Estimates, from a fitted model

# ML-estimated band gap [eV]; ML-estimated heat of formation [eV/atom]; ML-estimated thermal conductivity [W/(m K)]; ML-estimated compression modulus [GPa]
Cs3Bi0.31Sb1.69Br9 | 2.5 -1.31 0.276 13
LuRu1.8Si0.2O5 | 0.37 -2.15 3.41 200
EuCd4SiGeP6 | 1.2 -0.43 2.17 69
Cr0.08Sb1.92Te3 | 0.26 -0.13 1.08 35
MnSbSe3 | 0.9 -0.48 1.47 34
Ga1.4Sb0.6Te0.3 | 0.64 -0.25 5.0 52
KGd2Ag3Se5 | 1.7 -1.24 0.65 47
K2Sr0.2Ba0.8V4O12 (P4/nbm) | 2.8 -2.57 1.49 35
tetragonal Sr2ZnO2Br2 (No. 139) | 3.5 -2.51 1.81 51
Ba5CaO6 | 4.2 -2.92 1.36 80
Al(OsO3)I | 1.4 -1.74 5.1 57
Ba(AuSe)2 | 2.2 -0.92 0.78 32
Zn2Ga2O5 | 3.8 -2.07 12.1 170
Ba3SbIO4 | 3.3 -2.50 1.16 40
Cd0.2Ga0.7Sb0.8Te0.3 | 0.69 -0.25 2.96 52
EuSm2Y3Sc3S13 | 1.6 -2.34 1.24 79
tetragonal Eu0.02Y1.98Se2Pt2O3 (No. 139) | 1.0 -2.01 4.71 100
LiSc7S11 | 2.2 -2.13 2.89 76
Cu2SiTeS2 | 1.8 -0.42 1.71 75
Al0.06Ga1.94O3 | 5.0 -2.30 8.9 190
BaLaAgSe2.9S0.1 | 2.2 -1.80 0.84 46
cubic Al0.18In0.82P (No. 216) | 1.8 -0.42 12.0 73
Ca2MgMoO6 | 2.7 -2.89 3.31 140
Co3PO4F3 | 4.2 -2.17 2.98 100
Ag6AsS5Cl | 1.5 -0.20 0.239 44
FeSF | 1.8 -1.44 4.47 66
BaNb2V2O11 | 2.1 -2.80 2.17 63
In1.9Cu0.11Se2.89 | 1.4 -0.61 1.48 34
SbS2 | 1.7 -0.25 2.02 29
tetragonal B2SbAs (No. 122) | 1.6 0.03 214 130
NdInS3 | 1.6 -1.55 1.14 76
Nd2EuGa4Hg2Te12 | 1.0 -0.83 0.58 33